| Crystal | Space group | Method | Adsorption energy ΔE_H calculated with the BEEF-vdW functional [eV] |
|---|---|---|---|
| (112)-oriented Fe<sub>51</sub>Y<sub>8</sub>Sb<sub>17</sub> surface | Imm2, orthorhombic | ML-BEEF-vdW, on RPBE's structures | -0.7 |